Estimated by a model fitted to DFT

Compound, Symmetry, System, Method, Association energy for Fermi level in the middle of the gap (positive means attraction) [eV]
2H-WS2, "P63/mmc, no. 194", Hf-vacancy pair (Hf_W–V_S), ML-estimated HSE06, 0.3